Machine-learning estimates, not calculations

| Formula | Theory | Remark | Work of separation per unit area [J/m²] |
|---|---|---|---|
| Im-3m W(110) on Pnnm OsSb2(010) | surrogate r²SCAN+rVV10 | this method failed a lab check: work of separation | 3.2 |
| Im-3m Nb(110) on P42/mmc PtS(100) | surrogate r²SCAN+rVV10 | this method failed a lab check: work of separation | 3.2 |